{"compound": "P4/mbm Hf3Si2(100) on 4H SiC(11-20)", "method": "ML-r2SCAN+rVV10", "potential step due to the interface dipole [eV]": -1.50}
{"compound": "I4̄ Cu₂ZnSnS₄(001)/Cmcm Gd₃NbO₇(010)", "method": "ML-r2SCAN+rVV10", "potential step due to the interface dipole [eV]": 0.69}
{"compound": "P4/mbm RbAlF₄(001)/P6₃/mmc MoTe₂(0001)", "method": "ML-r2SCAN+rVV10", "potential step due to the interface dipole [eV]": -0.43}
{"compound": "Fm-3m PbSe(111) on P4/nmm ThOS(001)", "method": "ML-r2SCAN+rVV10", "potential step due to the interface dipole [eV]": -0.60}
{"compound": "F-43m LiAlSi(110) on R-3m CdCN2(01-12)", "method": "ML-r2SCAN+rVV10", "potential step due to the interface dipole [eV]": 0.44}
{"compound": "Fm-3m Cu(110) on Pm-3m KMgF3(100)", "method": "ML-r2SCAN+rVV10", "potential step due to the interface dipole [eV]": 1.08}
{"compound": "F-43m CdTe(100) on Pnma SrSnO3(010)", "method": "ML-r2SCAN+rVV10", "potential step due to the interface dipole [eV]": 0.24}
{"compound": "I4/mcm V₅Si₃(100)/R3m GeTe(112̄0)", "method": "ML-r2SCAN+rVV10", "potential step due to the interface dipole [eV]": -0.94}
{"compound": "R-3m RbYS2(10-11) on R-3m LaCuO2(01-12)", "method": "ML-r2SCAN+rVV10", "potential step due to the interface dipole [eV]": -0.52}
{"compound": "P6₃/mmc Tm(101̄0)/Fm3̄m SrO(100)", "method": "ML-r2SCAN+rVV10", "potential step due to the interface dipole [eV]": 3.32}
{"compound": "P4̄m2 CdZnTe₂(100) [zincblende (110)]/I4/mmm La₂O₂Te(102)", "method": "ML-r2SCAN+rVV10", "potential step due to the interface dipole [eV]": 1.44}
{"compound": "Fm-3m Ag(111) on P42/mmc PtS(112)", "method": "ML-r2SCAN+rVV10", "potential step due to the interface dipole [eV]": -0.85}
{"compound": "I4/mcm AgAuF₄(100)/Pnna GeAsSe(001)", "method": "ML-r2SCAN+rVV10", "potential step due to the interface dipole [eV]": 0.83}
{"compound": "P6₃/m Nb₃Te₄(112̄0)/P2₁3 FeSn(110)", "method": "ML-r2SCAN+rVV10", "potential step due to the interface dipole [eV]": -0.12}
{"compound": "P3̄m1 Co₂AlSi₂(0001)/Fm3̄m LiF(100)", "method": "ML-r2SCAN+rVV10", "potential step due to the interface dipole [eV]": 1.45}
{"compound": "P2₁/m ZrTe₃(101̄)/Fm3̄m PbS(110)", "method": "ML-r2SCAN+rVV10", "potential step due to the interface dipole [eV]": 0.44}
{"compound": "Pm-3m VIr3(110) on P-4m2 AlInAs2(112) [zincblende (110)]", "method": "ML-r2SCAN+rVV10", "potential step due to the interface dipole [eV]": 0.07}
{"compound": "P63/mmc Ta2GaC(0001) on Fm-3m GeTe(100)", "method": "ML-r2SCAN+rVV10", "potential step due to the interface dipole [eV]": 0.80}
{"compound": "P3̄m1 Ta₂C(011̄1)/Amm2 CaTiO₃(010)", "method": "ML-r2SCAN+rVV10", "potential step due to the interface dipole [eV]": 0.66}
{"compound": "Pm-3m KZnF3(110) on P21/m ZrSe3(001)", "method": "ML-r2SCAN+rVV10", "potential step due to the interface dipole [eV]": 0.22}
{"compound": "P63/mcm Zr5Si3(10-10) on Pbca PdSe2(001)", "method": "ML-r2SCAN+rVV10", "potential step due to the interface dipole [eV]": -1.32}
{"compound": "I4/mmm Li₂CN₂(101)/C2/c ZrMo₂O₈(001)", "method": "ML-r2SCAN+rVV10", "potential step due to the interface dipole [eV]": -1.28}
{"compound": "Fm3̄m Ar(100)/Fm3̄m BaTe(100)", "method": "ML-r2SCAN+rVV10", "potential step due to the interface dipole [eV]": -0.23}
{"compound": "Im-3m W(100) on P63/m Ge3N4(0001)", "method": "ML-r2SCAN+rVV10", "potential step due to the interface dipole [eV]": -0.09}
{"compound": "Cmcm Pd₃Te₂(010)/P6₃/mmc MoTe₂(0001), fit 2", "method": "ML-r2SCAN+rVV10", "potential step due to the interface dipole [eV]": 0.38}
{"compound": "P4/mmm Ba₂Nb₅O₉(001)/R3̄m NaHF₂(011̄2)", "method": "ML-r2SCAN+rVV10", "potential step due to the interface dipole [eV]": 0.40}
{"compound": "Pnnm Zr₂Se(010)/P6₃/m Sr₃GaN₃(0001)", "method": "ML-r2SCAN+rVV10", "potential step due to the interface dipole [eV]": 1.67}
{"compound": "Pnma Nb₂C(201)/Fm3̄m MgO(100)", "method": "ML-r2SCAN+rVV10", "potential step due to the interface dipole [eV]": 1.91}
{"compound": "Pnma GdScO₃(100)/P6₃/mmc WSe₂(0001)", "method": "ML-r2SCAN+rVV10", "potential step due to the interface dipole [eV]": 0.10}
{"compound": "Fm3̄m LiI(100)/Pnma Sb₂Se₃(100)", "method": "ML-r2SCAN+rVV10", "potential step due to the interface dipole [eV]": 0.23}
{"compound": "Pnma Ca₂SiO₄(100)/Pmn2₁ Cu₃AsS₄(110)", "method": "ML-r2SCAN+rVV10", "potential step due to the interface dipole [eV]": -1.66}
{"compound": "Fm3̄m PbTe(100)/P2/c ScNbO₄(110)", "method": "ML-r2SCAN+rVV10", "potential step due to the interface dipole [eV]": 0.17}